# ML estimates for possibly hypothetical materials (not simulated directly)

ML-DFT (r2SCAN) run on WZn3O6 (Cmmm), at 300 K finished: frequency at 90% cumulative lattice thermal conductivity = 264 cm⁻¹
ML-DFT (r2SCAN) run on Al2GaCu4PSe4S4 (P1), at 300 K finished: frequency at 90% cumulative lattice thermal conductivity = 58.9 cm⁻¹
ML-r²SCAN+U run on CaMnC2O6 (C2/c, No. 15), calculated at 300 K finished: frequency at 90% cumulative lattice thermal conductivity = 212 cm⁻¹
ML-DFT (r2SCAN) run on barium zinc oxysulfide (Cmcm, No. 63), calculated at 300 K finished: frequency at 90% cumulative lattice thermal conductivity = 175 cm⁻¹
ML-r²SCAN+rVV10 run on HgCd2Te3 (mercury cadmium telluride) (P-4, No. 81), calculated at 300 K finished: frequency at 90% cumulative lattice thermal conductivity = 65.7 cm⁻¹
ML-r²SCAN+U run on SrNiPt3O8 (strontium nickel platinum oxide) (R-3m, No. 166), calculated at 300 K finished: frequency at 90% cumulative lattice thermal conductivity = 184 cm⁻¹
ML-r²SCAN+U run on Nd2Co(NO4)2(TeO3)2 (P-1, No. 2), calculated at 300 K finished: frequency at 90% cumulative lattice thermal conductivity = 234 cm⁻¹
ML-DFT (r2SCAN) run on SbO(AsO4) (C2/c, No. 15), calculated at 300 K finished: frequency at 90% cumulative lattice thermal conductivity = 178 cm⁻¹